The following values are all machine-learning estimates of the named functional's results, rather than calculations or measurements. Some random noise has been added.

With the ML-predicted r2SCAN functional, the separation energy per unit area (after relaxation, impurity kept on the side that minimizes the energy) for an interface holding 7.0 atoms of Cr per square nanometre between Sr(001) and Ti-ended Mn5Si3-type Ti5Si3(0001) (remark: not checked against measurements) works out to 1.5 J/m².
ML-predicted HSE06 | Si on the N sublattice and P at a site normally held by B in adjacent positions in the bulk hexagonal BN lattice | neutral-pair binding energy | about 4.7 eV
Result for a single W interstitial at the plane of contact between Zn and Si(001) (remark: an idealized interface), ML-predicted r2SCAN level, segregation energy (dopant energy at the best interface site minus that inside the semiconductor): about -1.6 eV.
The value we adopt for the ML-predicted HSE06 total association energy (energy released when the vacancy and all dopants come together, all species neutral) of the dopant-decorated vacancy Ga2NV in silicon is 4.9 eV.
Our ML-predicted HSE06 estimate of the overall binding energy for a single P3GaV defect in Ge (remark: all defects neutral) is 4.3 eV.
Checked the ML-predicted r2SCAN+rVV10 relaxed separation work for an interface holding an amount of N equivalent to 0.71 ML between Cr(110) and N-ended tungsten carbide-type TaN(0001) (remark: this method has passed no lab check, and failed one on pairs that react) and got 1.54 J/m2.
Method: ML-predicted r2SCAN; property: interfacial dopant segregation energy; structure: the F_i defect at the boundary between Ge(001) and a film of LaSi2 (remark: an idealized interface); value: -2.6 eV.
Using ML-predicted HSE06, we find that the neutral-pair binding energy (positive when the pair is more stable than its separate neutral parts) for Cu substituting for Al immediately neighbouring interstitial Cr in LaAlO3 is 6.7 eV.
For the ReSi/SiGe(001) interface with a single S interstitial (remark: an idealized interface), the interfacial dopant segregation energy expected from ML-predicted r2SCAN is about -3.6 eV.
For reference, the ML-predicted r2SCAN+rVV10 relaxed interfacial work of separation for the Ta(110)/Al2O3(11-20) (corundum structure) interface with 0.90 ML of C (remark: this method failed a lab check: a work of adhesion's change between two substrates) is 1.64 J/m².
